Crystal  Symmetry  System  Theory  Remark  Result
Ti4V2P6O27  I41/a  -  ML-r²SCAN  -  static relative permittivity 15.7
P213 CoSi(110) on R-3 ZnPdF6(0001)  -  -  ML-r2SCAN+rVV10  this method failed a lab check  W$_{sep}$ 3.48 J/m^2
RbCuCoO2  P-1  -  ML-r2SCAN+U  -  valence-band hole effective mass 4.1 m_0
tetragonal Ti$_8$CoPt$_3$Al$_4$  P4/mmm, No. 123  -  ML-r²SCAN  -  shear modulus 64 GPa
orthorhombic ErMn$_2$O$_5$  Pbam, No. 55  O$_\text{i}$ center  ML-HSE06  further charges may be stable; 4f levels left out  transition level ε(0/-) measured from the VBM 2.17 eV
rhombohedral Sc$_8$Sn$_3$AsTe$_4$  R$\bar{3}$m, No. 166  -  ML-r2SCAN+rVV10  -  B$_0$ 69 GPa
hexagonal CsCa(CO$_3$)F  P$\bar{6}$m2, No. 187  -  ML-r2SCAN+rVV10  -  B$_0$ 61 GPa
Ca3Mg2Cu2P2Se2  P21/c  -  ML-r²SCAN  -  electron effective mass 0.52 m_0
trigonal BaMg$_2$P$_2$(0001)/tetragonal SnO$_2$(110) interface  -  -  ML-r2SCAN+rVV10  this method failed a lab check  W$_{sep}$ 1.25 J/m^2
monoclinic Ag$_5$Au$_4$Sn  C2/m, No. 12  -  ML-r²SCAN  -  heat of formation -0.03 eV per atom
tetragonal Sc$_{17}$C$_2$Se$_9$S$_7$  I4/mmm, No. 139  -  ML-HSE06  -  estimated bandgap 0.00 eV
Sr2Ta2O7  P2/c  (11-1) surface  ML-r²SCAN  -  specific surface energy 0.89 J/m^2
MgZr4TiCo5Sb5Te  P3m1  -  ML-r²SCAN  -  B$_0$ 120 GPa
cubic SrIn  Pm$\bar{3}$m, No. 221  -  ML-r2SCAN+rVV10  -  B$_0$ 32.6 GPa
F-terminated diamond(111)/CaGe$_2$ interface  -  -  ML-r²SCAN  -  areal energy density of the interface -6.03 J/m^2
trigonal Mg$_{12}$Rh$_7$Al$_2$  P$\bar{3}$, No. 147  (0001)-oriented surface  an ML model of the study of adsorption in HSE06 (starting from r2SCAN's structures)  -  chlorine adsorption energy calculated with the HSE06 hybrid functional -1.90 eV
tetragonal barium copper sulfur fluoride (BaCuSF)  P4/nmm, No. 129  -  ML-r²SCAN  -  static relative permittivity 13.3
triclinic Tl$_4$Ge$_2$S$_5$  P1, No. 1  (100)-oriented surface  ML-r2SCAN+rVV10  -  valence band maximum below the vacuum level 4.86 eV
hexagonal La(IO$_4$)$_3$  P6$_3$/m, No. 176  (10$\bar{1}$0)-oriented surface, from the bulk band edges  ML-HSE06  -  valence band maximum below the vacuum level 10.03 eV
amorphous In63Te14Se23  -  -  ML-r2SCAN with HSE06's shift  a learned potential made the glass; this method failed a lab check  estimated optical band gap (Tauc) 0.38 eV
amorphous SiO$_2$/HfO$_2$ stack with an oxide layer whose cations are 50% cerium and 50% lithium  -  -  ML-r²SCAN  a learned potential made the glass; this method failed a lab check; the HfO2 is largely crystalline  gate threshold voltage shift -0.726 V
Ca2Zr3O8  P1  interstitial Zr  ML-DD-RSH-CAM  further charges may be stable  transition level ε(+/0) measured from the VBM 6.01 eV
Ti3Mo on amorphous Al2O3  -  -  ML-r²SCAN  a learned potential made the glass; this method failed a lab check  metal gate effective work function 3.72 eV
tetragonal Zr$_3$Pa$_2$Ti$_3$Si$_{14}$Ge$_4$  P4/nmm, No. 129  -  ML-r²SCAN  -  B$_0$ 131 GPa